Formula; Space group; System; Method; Remark; Result
InCdO2Cl; P21/m; -; ML-r2SCAN+D4; -; static dielectric constant ε_0 9.7
La8V7WO32; P1; -; ML-r2SCAN; -; m_h 27.9 mₑ
TaNaKSeO6; R-3m; -; ML-r2SCAN; -; electron-phonon resistivity at 300 K 47 micro-ohm cm
TiAl(101) on SiC(11−20) (4H structure); -; -; ML-r2SCAN+rVV10 with HSE06 band edges; -; φ_Bn 1.31 eV
RbKZrBr6; P-31c; -; ML-r2SCAN+rVV10; -; m_e* 13.1 mₑ
PbTi0.25Sn0.75O3/Na0.5K0.5NbO3 interface, coherently strained to (001)-oriented BiLuO3; -; -; an ML model of a dielectric-dependent hybrid with spin–orbit coupling; this method failed a lab check; conduction band lineup (K0.5Na0.5NbO3 measured from PbSn0.75Ti0.25O3) -0.90 eV
Cu2SiSe3; Cmc21; neutral Cu vacancy, at the Cu-rich extreme; ML-r2SCAN+rVV10; -; ΔE_f 0.00 eV
cubic PbS(110) with a cubic RuAl(110) overlayer; -; -; ML-r2SCAN+rVV10; this method failed a lab check; work of separation 1.87 J/m2
Hf2NbN3 (hafnium niobium nitride); Cmcm; -; ML-r2SCAN; -; predicted E_gap 0.00 eV
a-SiO2/a-HfO2 (oxide layer: 50% Dy + 50% Ti); -; -; ML-r2SCAN; "a learned potential made the glass; this method failed a lab check; the HfO2 is largely crystalline"; threshold voltage shift -0.193 V
Rb2Mn3O4 (rubidium manganese oxide); C2/c; (010) facet; ML-r2SCAN+U+rVV10; -; VBM depth below vacuum 2.20 eV
intermetallic ScNbFe; Amm2; -; ML-r2SCAN; -; G 45.8 GPa
RbCuO4H4(051); Amm2; -; an ML model of the study of adsorption in HSE06 (starting from r2SCAN's structures); -; E_ads of OH (HSE06) 1.61 eV
CdSbBr; P21/m; -; ML-HSE06; -; predicted E_gap 1.20 eV
hexagonal close-packed Lu(0001) with a NaCl-type KI(100) overlayer; -; -; ML-r2SCAN+rVV10; this method failed a lab check; work of separation 0.66 J/m2
Ge0.21875Si0.78125/Ge0.3125Si0.6875 interface, coherently strained to (001)-oriented Si0.75Ge0.25; -; -; ML-HSE06 with spin–orbit coupling; this method failed a lab check; conduction band lineup (Si0.6875Ge0.3125 measured from Si0.78125Ge0.21875) 0.07 eV